| Formula | Space group | Method | Result |
|---|---|---|---|
| Ag2Ga2S6Ta | P-1, no. 2 | ML-r2SCAN meta-GGA | m_h* 2.93 mₑ |
| Ba3CoMn2O9 | C2/m, no. 12 | ML-r2SCAN+U | m_h* 5.1 mₑ |
| AuI3Rb4 | Im-3m, no. 229 | ML-r2SCAN+rVV10, without spin-orbit coupling, averaged at 300 K, over all directions | average hole effective mass 1.66 mₑ |
| CdS4Se4SiSm2Sr | P-1, no. 2 | ML-r2SCAN meta-GGA | m_h* 1.62 mₑ |
| AsCsNa2S4 | I-42m, no. 121 | ML-r2SCAN meta-GGA | m_h* 2.54 mₑ |
| Br6SnV2 | R-3c, no. 167 | ML-r2SCAN+rVV10 | m_h* 7.1 mₑ |
| AgLaSnTe3 | P21/m, no. 11 | ML-r2SCAN+rVV10 | m_h* 0.62 mₑ |
| Cl6InTlZn | P-31c, no. 163 | ML-r2SCAN+rVV10 | m_h* 1.17 mₑ |
| ClGdO3Zr | C2/m, no. 12 | ML-r2SCAN meta-GGA | m_h* 4.9 mₑ |
| Cl4K2Sr | Pbam, no. 55 | ML-r2SCAN+rVV10 | m_h* 4.0 mₑ |
| MnO3Sn | P63/mmc, no. 194 | ML-r2SCAN+U | m_h* 3.6 mₑ |
| CuF2O3W | R-3m, no. 166 | ML-r2SCAN meta-GGA | m_h* 9.1 mₑ |
| CdF24HgV4 | C2, no. 5 | ML-r2SCAN+rVV10 | m_h* 20.3 mₑ |
| CCuF2O3Sr | Pbcm, no. 57 | ML-r2SCAN meta-GGA | m_h* 3.6 mₑ |
| CsNbBr6 (caesium hexabromoniobate(V)) | C2/c, no. 15 | ML-r2SCAN+rVV10 | m_h* 3.2 mₑ |
| C2H4Ba2F2O6S2 | P21/c, no. 14 | ML-r2SCAN+rVV10 | m_h* 11.7 mₑ |